Predictions of a model fitted to DFT (not simulated directly).

## Sr2NiZn3 (Pmm2)
ML-DFT-r2SCAN results
reflectivity (650 nm): 65.2 %

## IrCa₅Zn₂ intermetallic (Ama2, No. 40)
ML-DFT-r2SCAN results
energy of cohesion: 2.73 eV atom⁻¹

## Ir₈Ga₄Zn₂La₃Ca₂ (P1, No. 1)
ML-DFT-r2SCAN results
−Re(ε)/Im(ε) at a wavelength of 633 nm: 0.11

## magnesium titanium copper oxide Mg₂Ti₃CuO₉ (R3c, No. 161)
ML-DFT-r2SCAN results
universal anisotropy index A^U: 0.39

## CaScAuIn intermetallic (Cmc2₁, No. 36)
ML-DFT-r2SCAN results
reflectivity at the dip wavelength: 44.6 %

## amorphous zirconium-copper-silicon-nitrogen (55 at.% Zr, 6 at.% Cu, 32 at.% Si and 7 at.% N)
ML-DFT-r2SCAN results
remark: a learned potential made the glass
average nearest-neighbor bond length: 2.945 angstrom

## Be2SeS (I-42d)
ML-DFT-r2SCAN results
average phonon frequency ⟨ω⟩: 365 cm^-1

## La₄Al₁₂B₂Ir₃ (Pm, No. 6)
ML-DFT-r2SCAN results
absorption cross section per unit volume of a small sphere in water from 400 to 700 nm: 13.8 μm²/μm³

## LaSc9Cu3 (C2/m)
ML-DFT-r2SCAN results
absorptive part ε_2 of the interband dielectric function averaged from 800 to 2500 nm: 42.2

## magnesium chloride MgCl₂ (Pa-3, No. 205), T/K = 300
ML-DFT-r2SCAN results
anharmonic linewidth/frequency (heat-capacity-weighted, %): 2.62

## La₆CoTeRh₃S₁₂ (P3m1, No. 156)
ML-DFT-r2SCAN results
max. phononic bandgap width: 18 cm^-1

## platinum scandium oxide Pt₃ScO₆ (Cmmm, No. 65)
ML-DFT-r2SCAN results
phonon free energy at 100 K: 69.0 meV/atom

## Ru(0001) on NiGe(111) (MnP structure)
ML-r2SCAN+rVV10 results
remark: this method failed a lab check
effective work of adhesion min(W_sep, 2γ_metal): 3.71 J/m^2

## In₅Zr₂GeB₂ (P4/mbm, No. 127)
ML-DFT-r2SCAN results
interband ε_2 at 3 eV: 18.4

## yttrium nickel germanide YNi₂Ge₅ (Immm, No. 71)
ML-DFT-r2SCAN results
imaginary part of the dielectric function at 633 nm: 29.3

## manganese tin oxide MnSn₂O₃ (Pnma, No. 62)
ML-r2SCAN+rVV10 results
valence band DOS mass: 2.58 mₑ